Surrogate-model predictions

crystal, method, remark, result
cubic CoAl(110)/cubic ZrRh3(111) interface, ML-r2SCAN+rVV10, -, work per unit area to separate the interface into two free surfaces 4.42 J m-2
cubic Li2S(110)/hexagonal CuScO2(11-22) interface, ML-r2SCAN+rVV10, -, work per unit area to separate the interface into two free surfaces 1.18 J m-2
bcc Cs(100)/tetragonal BaNb4O6(001) interface, ML-r2SCAN+rVV10, -, work per unit area to separate the interface into two free surfaces 0.74 J m-2
tetragonal SnO2(110)/tetragonal CaO2(001) interface, ML-r2SCAN+rVV10, -, work per unit area to separate the interface into two free surfaces 0.81 J m-2
Ru(0001) on KBr(110) (rock salt structure), ML-r2SCAN+rVV10, this method failed a lab check: a work of adhesion's change between two substrates, reversible work per unit area to separate the interface into two free surfaces 0.69 J m-2
fcc Pd(111)/cubic La(110) interface, ML-r2SCAN+rVV10, -, work per unit area to separate the interface into two free surfaces 3.93 J m-2
Tl(0001)/Nb-terminated Nb2AlC(0001) (211 MAX type), ML-r2SCAN+rVV10, "this method has passed no lab check, and failed one on pairs that react", reversible work per unit area to separate the interface into two free surfaces 2.4 J m-2
P63mc MoN(11-20) on P63/mmc TaS2(0001), ML-r2SCAN+rVV10, -, work per unit area to separate the interface into two free surfaces 1.79 J m-2